TaLiRb<sub>2</sub>O<sub>4</sub> (C222<sub>1</sub>) by ML-DFT-r2SCAN => energy separation between the two lowest conduction bands 0.86 eV
Sc<sub>2</sub>TlF<sub>7</sub> (Cmmm) by ML-DFT-r2SCAN => energy separation between the two lowest conduction bands 0.21 eV
BiHgBaRb (F-43m) by ML-r2SCAN+rVV10 => energy separation between the two lowest conduction bands 0.55 eV
Dy2O3 (P-3m1) by ML-DFT-r2SCAN => energy separation between the two lowest conduction bands 1.50 eV
C<sub>3</sub>H<sub>10</sub>N<sub>2</sub>TeZn (Pbcm) by ML-r2SCAN+rVV10 => energy separation between the two lowest conduction bands 0.10 eV
NbCsBr<sub>3</sub>F<sub>3</sub> (R3m) by ML-r2SCAN+rVV10 => energy separation between the two lowest conduction bands 0.02 eV
AuKI<sub>3</sub> (C2/m) by ML-r2SCAN+rVV10 => energy separation between the two lowest conduction bands 2.39 eV
Ga<sub>5</sub>Lu<sub>3</sub>O<sub>12</sub> garnet by ML-DFT-r2SCAN => energy separation between the two lowest conduction bands 1.46 eV